Estimates for ideal, clean interfaces

| crystal | theory | remark | result |
|---|---|---|---|
| R-3m Bi4Se3(0001) on Pm-3n Nb3Ge(100) | surrogate r²SCAN+rVV10 | - | work of interfacial separation 2.37 J/m² |
| P-3m1 SrMg2As2(0001) on P-3m1 CaZn2P2(10-11) | surrogate r²SCAN+rVV10 | - | work of interfacial separation 0.91 J/m² |
| R-3c InBO3(10-14) on P2/c MgWO4(110) | surrogate r²SCAN+rVV10 | - | work of interfacial separation 1.33 J/m² |
| Fm-3m Pd(111) on Fd-3m YNi2(111) | surrogate r²SCAN+rVV10 | - | work of interfacial separation 4.06 J/m² |
| Pa-3 PdAs2(110) on Fm-3m Al(100) | surrogate r²SCAN+rVV10 | - | work of interfacial separation 1.88 J/m² |
| R-3m HgIn(10-14) on Fm-3m PbSe(100) | surrogate r²SCAN+rVV10 | this method failed a lab check: work of separation | work of interfacial separation 0.63 J/m² |
| I4/mmm Pt2Si(100) on P6/mmm SrAg5(0001) | surrogate r²SCAN+rVV10 | - | work of interfacial separation 2.55 J/m² |
| Imma NiFe2O4(100) [spinel (110)] on F-43m BeS(110) | surrogate r²SCAN+rVV10 | - | work of interfacial separation 1.54 J/m² |
| Fdd2 Y3Ge5(001) on P4/mmm TiAlN2(001) [rock salt (100)] | surrogate r²SCAN+rVV10 | - | work of interfacial separation 2.34 J/m² |
| I4/mmm Ba4As2O(110) on I-42m Cu2CdSnTe4(101) | surrogate r²SCAN+rVV10 | - | work of interfacial separation 1.1 J/m² |
| Cmc2_1 BaMgF4(010) on Pnnm OsP2(101) | surrogate r²SCAN+rVV10 | - | work of interfacial separation 0.36 J/m² |
| Ga(010) on a rock salt-type HfC(110) substrate | surrogate r²SCAN+rVV10 | this method has passed no lab check, and failed one on pairs that react | work of separation (WoS) 3.1 J/m² |
| P6_3/mmc RhTe(10-10) on P6_3/mmc CrSb(10-10) | surrogate r²SCAN+rVV10 | - | work of interfacial separation 1.94 J/m² |
| Pnma SrNbO3(100) on P-6m2 NbN(10-11) | surrogate r²SCAN+rVV10 | - | work of interfacial separation 3.01 J/m² |
| Fm-3m ZrB12(111) on Fm-3m PrH2(111) | surrogate r²SCAN+rVV10 | - | work of interfacial separation 3.06 J/m² |
| I4/mcm SrS2(001) on P4_2/mnm MnO2(100) | surrogate r²SCAN+rVV10 | - | work of interfacial separation 1.33 J/m² |
| C2/m Nb2Se(100) on Pm-3m LuMg(111) | surrogate r²SCAN+rVV10 | - | work of interfacial separation 2.04 J/m² |
| RuAl(110) on GeO2(0001) (quartz structure) | surrogate r²SCAN+rVV10 | this method failed a lab check: a work of adhesion's change between two substrates | work of separation (WoS) 0.56 J/m² |
| Y(0001) on a fluorite-type NiSi2(111) substrate | surrogate r²SCAN+rVV10 | this method has passed no lab check, and failed one on pairs that react | work of separation (WoS) 3.03 J/m² |
| Fm-3m Au(111) on Pm-3m NdB6(111) | surrogate r²SCAN+rVV10 | - | work of interfacial separation 1.9 J/m² |
| Im-3m Nb(110) on I4/mmm TiGa3(112) | surrogate r²SCAN+rVV10 | - | work of interfacial separation 3.65 J/m² |
| Sc(0001) on a Ta-terminated TaN(10−12) (tungsten carbide type) substrate | surrogate r²SCAN+rVV10 | this method has passed no lab check, and failed one on pairs that react | work of separation (WoS) 3.41 J/m² |
| Im-3m Li(110) on I4/mcm Cr5B3(101) | surrogate r²SCAN+rVV10 | - | work of interfacial separation 2.67 J/m² |
| Fm-3m Au(100) on I-42d CuInTe2(103) | surrogate r²SCAN+rVV10 | this method failed a lab check: work of separation | work of interfacial separation 1.35 J/m² |